CuAs3ZrH4I bilayer | ML-r²SCAN+rVV10 (remark: this method failed a lab check) | work of adhesion (W_ad): 0.277 J/m^2
CdF(OH) bilayer | ML-r²SCAN+rVV10 (remark: this method failed a lab check) | work of adhesion (W_ad): 0.547 J/m^2
bilayer Nb3GeI6 | ML-r²SCAN+rVV10 (remark: this method failed a lab check) | work of adhesion (W_ad): 0.252 J/m^2
Zr5As2Te4 bilayer | ML-r²SCAN+rVV10 (remark: this method failed a lab check) | work of adhesion (W_ad): 0.382 J/m^2
ScSI bilayer | ML-r²SCAN+rVV10 (remark: this method failed a lab check) | work of adhesion (W_ad): 0.217 J/m^2
As2S3 bilayer | ML-r²SCAN+rVV10 (remark: this method failed a lab check) | work of adhesion (W_ad): 0.261 J/m^2
Co(OH)2 bilayer | ML-r²SCAN+rVV10 (remark: this method failed a lab check) | work of adhesion (W_ad): 0.621 J/m^2
SiP2O6 bilayer | ML-r²SCAN+rVV10 (remark: this method failed a lab check) | work of adhesion (W_ad): 0.297 J/m^2
bilayer VIrTe4 | ML-r²SCAN+rVV10 (remark: this method failed a lab check) | work of adhesion (W_ad): 0.413 J/m^2
TaTe2 bilayer | ML-r²SCAN+rVV10 (remark: this method failed a lab check) | work of adhesion (W_ad): 0.413 J/m^2
Sb2SSe2 bilayer | ML-r²SCAN+rVV10 (remark: this method failed a lab check) | work of adhesion (W_ad): 0.300 J/m^2
CoTe bilayer | ML-r²SCAN+rVV10 (remark: this method failed a lab check) | work of adhesion (W_ad): 0.368 J/m^2